Estimated by a model fitted to DFT

Fd-3m LiGa(100) on P3121 IrGe4(10-11) by ML-predicted r²SCAN+rVV10 => interface separation energy 1.74 J m⁻²
rhombohedral Al₂O₃(011̄2) with a hexagonal Ti₂InN(0001) overlayer by ML-predicted r²SCAN+rVV10 (remark: this method failed a lab check: work of separation) => interface separation energy 2.44 J m⁻²
P-62m Pd2Ge(11-21) on Im-3m Mo(110) by ML-predicted r²SCAN+rVV10 => interface separation energy 3.85 J m⁻²
cubic KMgH₃(110) with an orthorhombic Pd₃S(110) overlayer by ML-predicted r²SCAN+rVV10 (remark: this method failed a lab check: work of separation) => interface separation energy 1.97 J m⁻²
trigonal Ag₂F(011̄1) with a hexagonal HfB₂(101̄1) overlayer by ML-predicted r²SCAN+rVV10 => interface separation energy 2.38 J m⁻²
monoclinic GdTaO₄(001) with an orthorhombic HfSi(110) overlayer by ML-predicted r²SCAN+rVV10 (remark: this method failed a lab check: work of separation) => interface separation energy 1.23 J m⁻²
orthorhombic CoB(210) with a tetragonal Mo₂B(001) overlayer by ML-predicted r²SCAN+rVV10 => interface separation energy 5.19 J m⁻²
tetragonal Y₂BiO₂(101) with a cubic HoTl(110) overlayer by ML-predicted r²SCAN+rVV10 => interface separation energy 1.6 J m⁻²
tetragonal Cu₂CdSnS₄(001) with a tetragonal WO₃(001) overlayer by ML-predicted r²SCAN+rVV10 => interface separation energy 0.43 J m⁻²
hexagonal Ti₂AlN(0001) with a cubic FeNi₃(100) overlayer by ML-predicted r²SCAN+rVV10 => interface separation energy 5.9 J m⁻²
tetragonal GeO₂(100) with a SnSe(100) [Pnma] overlayer by ML-predicted r²SCAN+rVV10 => interface separation energy 0.33 J m⁻²
cubic MgSc₂S₄(100) with a tetragonal CaWO₄(001) overlayer by ML-predicted r²SCAN+rVV10 => interface separation energy 0.86 J m⁻²
tetragonal TaMoN(001) with a rhombohedral PtCoO₂(011̄2) overlayer by ML-predicted r²SCAN+rVV10 => interface separation energy 1.95 J m⁻²
cubic VTc(110) with a hexagonal NbN(101̄0) overlayer by ML-predicted r²SCAN+rVV10 => interface separation energy 3.94 J m⁻²
Pnma CaSnO3(010) on Pnnm FeAs2(001) by ML-predicted r²SCAN+rVV10 => interface separation energy 1.93 J m⁻²
cubic Ca₃BiN(110) with a cubic KMgF₃(110) overlayer by ML-predicted r²SCAN+rVV10 => interface separation energy 0.63 J m⁻²
hexagonal Ti(101̄0) with a cubic Cu(111) overlayer by ML-predicted r²SCAN+rVV10 => interface separation energy 3.8 J m⁻²
cubic YMg(100) with a cubic YH₂(111) overlayer by ML-predicted r²SCAN+rVV10 => interface separation energy 1.44 J m⁻²
cubic V₃Sn(100) with a tetragonal Mo₂B(001) overlayer by ML-predicted r²SCAN+rVV10 => interface separation energy 4.88 J m⁻²
orthorhombic InPO₄(010) with a rhombohedral Sr₂NBr(0001) overlayer by ML-predicted r²SCAN+rVV10 => interface separation energy 1.13 J m⁻²
I-42d AgGaS2(101) on F-43m CdS(110) by ML-predicted r²SCAN+rVV10 => interface separation energy 0.8 J m⁻²
hexagonal WB₂(101̄2) with an orthorhombic Co₂Si(001) overlayer by ML-predicted r²SCAN+rVV10 => interface separation energy 3.85 J m⁻²
cubic Nb₃Al₂C(100) with a tetragonal HfSiS(001) overlayer by ML-predicted r²SCAN+rVV10 => interface separation energy 1.69 J m⁻²
orthorhombic MoO₃(100) with a cubic LaPt₂(110) overlayer by ML-predicted r²SCAN+rVV10 (remark: this method failed a lab check: work of separation) => interface separation energy 2.8 J m⁻²